AgSbO$_{3}$/PbTiO$_{3}$ on BaZrO$_{3}$(001); an ML model of a dielectric-dependent hybrid with spin–orbit coupling (remark: this method failed a lab check); CBM of PbTiO$_{3}$ relative to AgSbO$_{3}$: 1.66 eV
CaO(001) (rock salt type) with a Cr(110) overlayer; ML-r²SCAN+rVV10 (remark: this method failed a lab check); interfacial work of separation: 1.06 J m-2
BaNiPt$_{2}$ (1 1 1) surface in P4/mmm, tetragonal; ML-RPBE; OH adsorption energy using the revised PBE functional of Hammer, Hansen and Nørskov: -0.50 eV
cubic TiN(100) on rhombohedral InGaZnO$_{4}$(11$\bar{2}$0); ML-r²SCAN+rVV10 (remark: this method failed a lab check); interfacial work of separation: 1.56 J m-2